Surrogate-model predictions

Crystal	Functional	Work of separation [J/m2]
Cu (110) [Fm$\bar{3}$m]/Ti$_2$N (110) [P4$_2$/mnm] junction	surrogate r2SCAN+rVV10	4